Estimated by a model fitted to DFT

cubic RhSi (100)/A15 Cr₃Si (100) interface; ML-predicted r²SCAN+rVV10; work of interfacial separation: 4.39 J m-2
tetragonal CoSn₂ (101)/wurtzite-stannite Cu₂CdSiSe₄ (010) interface; ML-predicted r²SCAN+rVV10 (remark: this method failed a lab check: work of separation); work of interfacial separation: 0.68 J m-2
monoclinic Cu₆Sn₅ (110)/cubic ErSb (100) interface; ML-predicted r²SCAN+rVV10; work of interfacial separation: 1.26 J m-2
TiN(001) on GaN(10−10) (wurtzite structure); ML-predicted r²SCAN+rVV10 (remark: this method failed its lab check); work of separation (WoS): 1.23 J m-2
Pnnm RuSb2(110) on R-3m SrCN2(01-12); ML-predicted r²SCAN+rVV10; work of interfacial separation: 0.4 J m-2
hexagonal Tc (10-10)/face-centered cubic Pt (100) interface; ML-predicted r²SCAN+rVV10; work of interfacial separation: 5.53 J m-2
TaN (10-10) [P-62m]/cubic RbBr (110) interface; ML-predicted r²SCAN+rVV10 (remark: this method failed a lab check: work of separation); work of interfacial separation: 0.74 J m-2
L12-ordered CuAu₃ (111)/tetragonal MoO₂ (101) interface; ML-predicted r²SCAN+rVV10; work of interfacial separation: 1.82 J m-2
orthorhombic Ag₂SeO₄ (001)/orthorhombic Al₄CO₄ (110) interface; ML-predicted r²SCAN+rVV10; work of interfacial separation: 1.12 J m-2
B1 LaBi (100)/rhombohedral Pt₃Te₄ (0001) interface; ML-predicted r²SCAN+rVV10; work of interfacial separation: 0.76 J m-2
Pm-3m ScRh3(100) on R-3c Zr3O(10-11); ML-predicted r²SCAN+rVV10; work of interfacial separation: 4.88 J m-2
P6/mmm ScB2(11-20) on I4/mmm Ba2ZrS4(001); ML-predicted r²SCAN+rVV10 (remark: this method failed a lab check: work of separation); work of interfacial separation: 1.33 J m-2
hexagonal Nb₂GaC (10-10)/cubic perovskite RbCaF₃ (110) interface; ML-predicted r²SCAN+rVV10 (remark: this method failed a lab check: work of separation); work of interfacial separation: 0.64 J m-2
tetragonal LaOCl (001)/tetragonal BaWO₄ (001) interface; ML-predicted r²SCAN+rVV10; work of interfacial separation: 0.7 J m-2
TaN (10-10) [P-6m2]/orthorhombic LaAsTe (100) interface; ML-predicted r²SCAN+rVV10 (remark: this method failed a lab check: work of separation); work of interfacial separation: 0.9 J m-2
cubic VH₂ (111)/cubic Rb₂O (111) interface; ML-predicted r²SCAN+rVV10 (remark: this method failed a lab check: work of separation); work of interfacial separation: 0.36 J m-2
hexagonal Ti₃Se₄ (10-10)/cubic Li₂S (110) interface; ML-predicted r²SCAN+rVV10 (remark: this method failed a lab check: work of separation); work of interfacial separation: 0.72 J m-2
Pb(001) on Al-ended Ta2AlC(0001) (211 MAX structure); ML-predicted r²SCAN+rVV10 (remark: this method has passed no lab check, and failed one on pairs that react); work of separation (WoS): 1.51 J m-2
Fm-3m Cu(110) on R3m CsGeI3(11-20); ML-predicted r²SCAN+rVV10 (remark: this method failed a lab check: work of separation); work of interfacial separation: 1.06 J m-2
D0a Cu₃Al (001)/C54 RuAl₂ (101) interface; ML-predicted r²SCAN+rVV10 (remark: this method failed a lab check: work of separation); work of interfacial separation: 3.44 J m-2
rutile-type IrO₂ (101)/cubic YZn (100) interface; ML-predicted r²SCAN+rVV10; work of interfacial separation: 6.03 J m-2
orthorhombic YCuS₂ (100)/wurtzite-stannite Cu₂MgSiS₄ (010) interface; ML-predicted r²SCAN+rVV10; work of interfacial separation: 0.77 J m-2
Pd (111)/sinoite-type Si₂N₂O (010) interface; ML-predicted r²SCAN+rVV10 (remark: this method failed its lab check); work of separation (WoS): 2.13 J m-2
body-centered cubic W (110)/body-centered cubic Mo (111) interface; ML-predicted r²SCAN+rVV10; work of interfacial separation: 4.93 J m-2